Estimates, from a fitted model

# ML-estimated room-temperature thermal conductivity [W/(cm K)]; ML-estimated highest phonon frequency [cm-1]
CsK2BiTe2Se, 0.00410, 184
K2TiO3, 0.0232, 791
NaB6HO10, 0.0281, 2234
Li3P6N11, 0.133, 1233
Zr1.12Cu0.882Ag0.098Sb0.9, 0.106, 244
Re3Te4Cl, 0.0130, 301
CsY(CO3)2, 0.0177, 1482
BrCs2I3Na2, 0.0054, 141